These calculated values have been blurred a little, so none is exact

Compound & Space group & System & Method & Remark & Result \\
\hline
HZO & Pc, monoclinic & O-O pair (O_i–O_i), an ordered alloy & approximate hybrid DFT (HSE06) & the host may rearrange around O_i–O_i(+4); O_i–O_i(+4) may not be converged & trap level Et − Ev (4+/2+) 0.43 eV \\
β-Ga2O3 & C2/m & In on Ga's site next to interstitial O & approximate hybrid DFT (HSE06) & - & trap level Et − Ev (0/2−) 3.21 eV \\